crystal & theory & remark & valence offset (film less substrate) [eV] \\
\hline
hexagonal InGaO3(0001) grown on tetragonal strontium orthotitanate (001) & ML-r2SCAN+rVV10 with HSE06 band edges & - & -2.05 \\
rhombohedral boron(01-12) grown on cubic rubidium hexachloroplatinate (111) & ML-r2SCAN+rVV10 with HSE06 band edges & - & 1.87 \\
cubic chromium nitride (100) grown on tetragonal barium tungstate (101) & ML-r2SCAN+rVV10 with HSE06 band edges & - & 3.57 \\
cubic rubidium chloride (100) grown on cubic aluminum arsenide (110) & ML-r2SCAN+rVV10 with HSE06 band edges & - & -2.80 \\
trigonal germanium dioxide (10-10) grown on tetragonal CuBSe2(101) & ML-r2SCAN+rVV10 with HSE06 band edges & - & -3.39 \\
C2/c Li3TaO4(001) on P4/nmm BaHfN2(001) & ML-r2SCAN+rVV10 with HSE06 band edges & - & -2.97 \\
cubic boron arsenide (110) grown on antifluorite magnesium silicide (111) & ML-r2SCAN+rVV10 with HSE06 band edges & - & -0.46 \\
rhombohedral Ga7Te10(01-12) grown on tetragonal AlGaAs2(100) [zincblende (110)] & ML-r2SCAN+rVV10 with HSE06 band edges & - & 0.05 \\
fluorite calcium fluoride (110) grown on trigonal CaCd2As2(0001) & ML-r2SCAN+rVV10 with HSE06 band edges & - & -5.74 \\
antifluorite lithium oxide (111) grown on rhombohedral sodium lutetium sulfide (10-14) & ML-r2SCAN+rVV10 with HSE06 band edges & - & -1.12 \\
chalcopyrite copper aluminum ditelluride (001) grown on cubic gallium arsenide (100) & ML-r2SCAN+rVV10 with HSE06 band edges & - & 0.11 \\
P3121 Te(10-10) on Imma Zn2SnO4(001) [spinel (100)] & ML-r2SCAN+rVV10 with HSE06 band edges & - & 2.09 \\
β-Zr2N2S(0001) grown on PbFCl-type NdSF(001) & ML-r2SCAN+rVV10 with HSE06 band edges & 4f levels left out & 0.81 \\
Pnma LaYO3(110) on R-3m Sr3P2O8(01-12) & ML-r2SCAN+rVV10 with HSE06 band edges & - & 1.35 \\
orthorhombic YCuS2(100) grown on tetragonal Ga2AsP(001) [zincblende (100)] & ML-r2SCAN+rVV10 with HSE06 band edges & - & -1.23 \\
cubic gallium arsenide (110) grown on defect chalcopyrite zinc indium telluride (100) & ML-r2SCAN+rVV10 with HSE06 band edges & - & 0.36 \\
tetragonal praseodymium oxychloride (001) grown on tetragonal potassium tetrachloropalladate(II) (201) & ML-r2SCAN+rVV10 with HSE06 band edges & 4f levels left out & -0.49 \\
R-3 CrCl3(0001) on P4mm BaTiO3(100), fit 2 & ML-r2SCAN+rVV10 with HSE06 band edges & - & -1.52 \\
cubic lithium sulfide (111) grown on cubic barium stannate (100) & ML-r2SCAN+rVV10 with HSE06 band edges & - & 1.11 \\
orthorhombic SrGd2O4(001) grown on rhombohedral bismuth telluride (0001) & ML-r2SCAN+rVV10 with HSE06 band edges & 4f levels left out & -1.15 \\
cubic ScPdSb(110) grown on cubic silicon(100), coincidence cell 4 & ML-r2SCAN+rVV10 with HSE06 band edges & - & 0.61 \\
rock-salt lithium fluoride (100) grown on hexagonal gallium(II) sulfide (0001) & ML-r2SCAN+rVV10 with HSE06 band edges & - & -3.40 \\
orthorhombic thallium iodide (010) grown on tetragonal NaMgAs(001), coincidence cell 2 & ML-r2SCAN+rVV10 with HSE06 band edges & - & -1.16 \\
P212121 Ag2GeO3(001) on P212121 KAs(001) & ML-r2SCAN+rVV10 with HSE06 band edges & - & -1.08 \\
rhombohedral cadmium cyanamide (01-12) grown on tetragonal copper gallium diselenide (110) & ML-r2SCAN+rVV10 with HSE06 band edges & - & -1.20 \\
cubic MgSe2(100) grown on cubic magnesium stannide (110) & ML-r2SCAN+rVV10 with HSE06 band edges & - & -1.52 \\
rhombohedral MgPdF6(01-12) grown on rock-salt thulium nitride (100) & ML-r2SCAN+rVV10 with HSE06 band edges & 4f levels left out & -3.13 \\
cubic barium telluride (100) grown on β-CdUO4(010) & ML-r2SCAN+rVV10 with HSE06 band edges & - & 2.33 \\
tetragonal krypton difluoride (101) grown on hexagonal zinc oxide (10-10) & ML-r2SCAN+rVV10 with HSE06 band edges & - & -1.93 \\
R-3m Bi2Se3(0001) on I4/mmm Ca4Bi2O(001) & ML-r2SCAN+rVV10 with HSE06 band edges & - & -1.46 \\
rhombohedral cadmium chloride (0001) grown on hexagonal gallium nitride (0001)A & ML-r2SCAN+rVV10 with HSE06 band edges & - & -0.83 \\
I-4 Cu2ZnGeTe4(100) on Fd-3m Ca2Nb2O7(110), fit 2 & ML-r2SCAN+rVV10 with HSE06 band edges & - & 1.91 \\